Learned estimates of DFT results:

With ML-r²SCAN, we obtain for Be27TeS26 [F-43m] an estimated band-gap energy of 3.22 eV.

Calculations on the SrHf0.5Sn0.5O3/SrZr0.5Sn0.5O3 heterojunction (substrate: KNbO3(001)) with an ML model of a dielectric-dependent hybrid+SOC (remark: this method failed a lab check) yield a CBO (SrZr0.5Sn0.5O3 relative to SrHf0.5Sn0.5O3) of 0.03 eV.

Calculations on Y2SiO5(11-1) [C2/c] covered by LaMg2(111) [Fd-3m], lattice match 2 with ML-r2SCAN+rVV10 with HSE06 band edges (remark: this method failed a lab check) yield an electron barrier height of 1.31 eV.

With ML-r²SCAN, we obtain for Ba2Hf14Be3N18 [P-6c2] a modulus of rigidity of 137 GPa.

Calculations on YTaO4(010) [P2/c] covered by Ga2AsP(001) [P-4m2] [zincblende (100)] with ML-r2SCAN+rVV10 with HSE06 band edges yield a VBO (Ga2AsP relative to YTaO4) of 4.50 eV.

Calculations on HfB2 on Si(001), with segregated W with ML-r2SCAN with HSE06 band edges (remark: this method failed a lab check) yield an electron barrier height of 0.38 eV.

Calculations on a (130) slab of YW2CoB3 [Cmcm] with ML-r²SCAN yield a WF of 4.12 eV.

With ML-r2SCAN+rVV10 with HSE06 band edges, we obtain for the single-layer SnS2/Zn(10-10) interface (remark: this method failed a lab check) an electron barrier height of 0.18 eV.